Machine-learning estimates, not calculations

## rhombohedral NdAlO3(10-14)/tetragonal HgCdTe2(112) [zincblende (110)] junction
ML-predicted r2SCAN+rVV10 results
work of interfacial separation: 0.47 J/m²

## rhombohedral B6As(0001)/hexagonal K3Bi(0001) junction
ML-predicted r2SCAN+rVV10 results
work of interfacial separation: 1.11 J/m²

## Fm-3m Al(110) on Cmcm ZrSi2(021)
ML-predicted r2SCAN+rVV10 results
work of interfacial separation: 1.98 J/m²

## P-43m Cu3NbS4(110) on Pm-3m TlBr(110)
ML-predicted r2SCAN+rVV10 results
work of interfacial separation: 0.63 J/m²

## orthorhombic Ga(001)/rhombohedral Bi2Te3(0001) junction
ML-predicted r2SCAN+rVV10 results
remark: this method failed a lab check: work of separation
work of interfacial separation: 0.5 J/m²

## cubic Fe(100)/hexagonal LaSeF(10-10) junction
ML-predicted r2SCAN+rVV10 results
remark: this method failed a lab check: work of separation
work of interfacial separation: 0.44 J/m²

## cubic LuPd(110)/trigonal ZrTe2(0001) junction
ML-predicted r2SCAN+rVV10 results
work of interfacial separation: 1.56 J/m²

## MoB(110) with a Na(110) overlayer
ML-predicted r2SCAN+rVV10 results
remark: this method has passed no lab check, and failed one on pairs that react
work of separation (WoS): 1.53 J/m²

## cubic TiRu(100)/TiO2(101) [P42/mnm] junction
ML-predicted r2SCAN+rVV10 results
remark: this method failed a lab check: work of separation
work of interfacial separation: 3.28 J/m²

## orthorhombic TaIrTe4(001)/tetragonal TaP(101) junction
ML-predicted r2SCAN+rVV10 results
work of interfacial separation: 0.8 J/m²

## Fddd TiSi2(111) on Pm-3m CuAu3(110)
ML-predicted r2SCAN+rVV10 results
work of interfacial separation: 2.65 J/m²

## cubic Nb3Te(110)/cubic Rb2S(110) junction
ML-predicted r2SCAN+rVV10 results
remark: this method failed a lab check: work of separation
work of interfacial separation: 1.32 J/m²

## P42/nmc HfO2(001) on Fm-3m Ar(100)
ML-predicted r2SCAN+rVV10 results
work of interfacial separation: 0.21 J/m²

## cubic TaC(100)/tetragonal HfSiS(001) junction
ML-predicted r2SCAN+rVV10 results
work of interfacial separation: 0.73 J/m²

## cubic LaSb(100)/tetragonal TiGa3(001) junction
ML-predicted r2SCAN+rVV10 results
work of interfacial separation: 1.54 J/m²

## rutile-structured GeO2(100) with a TiAl(101) overlayer
ML-predicted r2SCAN+rVV10 results
remark: this method failed a lab check: a work of adhesion's change between two substrates
work of separation (WoS): 3.54 J/m²

## tetragonal CoPt(100)/monoclinic GdNbO4(010) junction
ML-predicted r2SCAN+rVV10 results
remark: this method failed a lab check: work of separation
work of interfacial separation: 1.38 J/m²

## Pnma TiSi(210) on Cmcm TiSi2(001)
ML-predicted r2SCAN+rVV10 results
work of interfacial separation: 2.41 J/m²

## cubic NiAl(110)/cubic Co2FeAl(111) junction
ML-predicted r2SCAN+rVV10 results
work of interfacial separation: 3.38 J/m²

## P-3m1 SrMg2N2(0001) on C2/c ZnSiO3(110)
ML-predicted r2SCAN+rVV10 results
work of interfacial separation: 1.35 J/m²

## cubic Ta3Al2C(100)/cubic PtAl(110) junction
ML-predicted r2SCAN+rVV10 results
work of interfacial separation: 3.82 J/m²

## hexagonal Ru(10-10)/tetragonal Ca3BN3(110) junction
ML-predicted r2SCAN+rVV10 results
remark: this method failed a lab check: work of separation
work of interfacial separation: 2.59 J/m²

## Y(0001) on ZrO2(100) (polar orthorhombic hafnia structure)
ML-predicted r2SCAN+rVV10 results
remark: this method failed a lab check: a work of adhesion's change between two substrates
work of separation (WoS): 2.48 J/m²

## monoclinic Ni3Sn4(20-1)/hexagonal ZrB2(10-11) junction
ML-predicted r2SCAN+rVV10 results
work of interfacial separation: 2.75 J/m²

## cubic LuS(100)/cubic CoAl2O4(100) junction
ML-predicted r2SCAN+rVV10 results
remark: this method failed a lab check: work of separation
work of interfacial separation: 2.6 J/m²

## Pbcn W2C(010) on Pbcn V2C(110)
ML-predicted r2SCAN+rVV10 results
work of interfacial separation: 5.94 J/m²

## P42/mnm RuO2(110) on Fm-3m ThN(100)
ML-predicted r2SCAN+rVV10 results
work of interfacial separation: 4.51 J/m²

## P-6m2 MoP(0001) on P-6m2 WC(10-10)
ML-predicted r2SCAN+rVV10 results
work of interfacial separation: 5.91 J/m²

## P-6m2 TaN(10-11) on P-3m1 Ge2Sb2Te5(0001)
ML-predicted r2SCAN+rVV10 results
remark: this method failed a lab check: work of separation
work of interfacial separation: 2.18 J/m²

## orthorhombic IrGe(011)/rhombohedral Sb2Te2Se(0001) junction
ML-predicted r2SCAN+rVV10 results
remark: this method failed a lab check: work of separation
work of interfacial separation: 0.63 J/m²

## P63/m Si3N4(10-10) on R-3m RbLaS2(0001)
ML-predicted r2SCAN+rVV10 results
work of interfacial separation: 0.65 J/m²

## R-3c IrF3(0001) on R-3 MgPdF6(0001)
ML-predicted r2SCAN+rVV10 results
work of interfacial separation: 2.4 J/m²